# Output of a DFT surrogate for materials that may not exist (not simulated directly)

Crystal; Space group; Theory; ω_p [eV]
CaLa2Si6Ni3Ir3; P3m1; ML-DFT (r2SCAN); 3.74
Mg3ZnGa3; C2/m; ML-DFT (r2SCAN); 5.43
Cu3AlP2; R-3m; ML-r2SCAN+rVV10; 2.27
ZrInCu15Ni3; Fm-3m; ML-DFT (r2SCAN); 3.88
NiRh2; P3; ML-DFT (r2SCAN); 5.01
Zr2MoRu; P4/mmm; ML-DFT (r2SCAN); 6.20
SrCaPtAu; Amm2; ML-DFT (r2SCAN); 4.01
ScTa6MnRe2B2; Pnma; ML-DFT (r2SCAN); 2.06